Estimates, from a fitted model

For each compound: ML-estimated lattice thermal conductivity [W/mK]; ML-estimated elastic modulus E [gigapascals]
Ca5B2P6: 2.90, 73
SnLa3InTe7 (tin lanthanum indium telluride): 0.63, 56
CoNi2Te2 (cobalt nickel telluride): 3.98, 74
AgCeTe2: 0.90, 54
Sr0.192Eu0.768Ru4Sb11.94: 1.73, 123
HoFeSb (holmium iron antimonide): 3.85, 112
intermetallic SmNiPb: 2.73, 98
Cu2SiHgTe4: 1.13, 56
Pr0.9Fe3.2Ni0.8Sb12 (praseodymium iron nickel antimonide): 1.16, 128
Ca2MgSb2 (space group P-3m1): 1.70, 60
intermetallic Lu0.4Mn0.6SnAu: 1.87, 86
SrNa4P2 (strontium sodium phosphide) (space group R-3m): 1.42, 51
CdSnSb2 (cadmium tin antimonide): 2.74, 48.3
Ge2MnSe3: 1.41, 51
Ca5Al2Bi6: 1.07, 52
CaSb2Ni2: 2.96, 76
Cd0.8Fe0.2SnAs2 (cadmium iron tin arsenide): 1.74, 66
KNa2P: 1.11, 35.8
Sr3Ge8P14: 2.79, 74
TbPSe: 4.48, 118
LiGa2AgS4: 2.73, 60
Tm2RuAs2 (thulium ruthenium arsenide): 4.30, 133
NaMg4P3: 2.84, 72
BaBi2Te (barium bismuth telluride): 0.95, 46.4